Machine-learning estimates, not calculations

Calculations on CaZn2P2 (0001) [P-3m1]/PtS2 (0001) [P-3m1] with estimated r2SCAN+rVV10 yield an ideal work of separation of 0.45 J m⁻². With estimated r2SCAN+rVV10, we obtain for Pmmn Cu3Sn(100) on P-3m1 HfSe2(0001) (remark: this method failed a lab check: work of separation) an ideal work of separation of 0.47 J m⁻². With estimated r2SCAN+rVV10, we obtain for Ca (100) [Fm-3m]/Ca2Si (011) [Pnma] (remark: this method failed a lab check: work of separation) an ideal work of separation of 0.96 J m⁻². With estimated r2SCAN+rVV10, we obtain for WSi2 (101) with a La (111) overlayer (remark: this method has passed no lab check, and failed one on pairs that react) an ideal work of separation of 3.15 J m⁻². Calculations on NiSb2 (010) [Pnnm]/ScB12 (110) [Fm-3m] with estimated r2SCAN+rVV10 yield an ideal work of separation of 2.11 J m⁻². Calculations on CaZrO3 (010) [Pnma]/ThOS (001) [P4/nmm] with estimated r2SCAN+rVV10 yield an ideal work of separation of 1 J m⁻². Calculations on SrSn2As2 (0001) [R-3m]/Pd2B (110) [Pnnm] with estimated r2SCAN+rVV10 yield an ideal work of separation of 1.38 J m⁻². Calculations on HfRu (100) [Pm-3m]/MgSb2O6 (100) [P4_2/mnm] with estimated r2SCAN+rVV10 (remark: this method failed a lab check: work of separation) yield an ideal work of separation of 4.69 J m⁻². With estimated r2SCAN+rVV10, we obtain for PrPt2 (110) [Fd-3m]/CuAu3 (110) [Pm-3m] an ideal work of separation of 3.22 J m⁻². With estimated r2SCAN+rVV10, we obtain for P63/mmc Hf(0001) on I4/mcm Ta2Si(112) an ideal work of separation of 4.28 J m⁻². With estimated r2SCAN+rVV10, we obtain for CuAu (110) [P4/mmm]/HfGe2 (010) [Cmcm] an ideal work of separation of 2.76 J m⁻². Calculations on Fm-3m InTe(110) on Fm-3m Pd(100) with estimated r2SCAN+rVV10 yield an ideal work of separation of 2.35 J m⁻². With estimated r2SCAN+rVV10, we obtain for corundum-type In2O3 (0001) with an AgMg (110) overlayer (remark: this method failed a lab check: a work of adhesion's change between two substrates) an ideal work of separation of 2.42 J m⁻².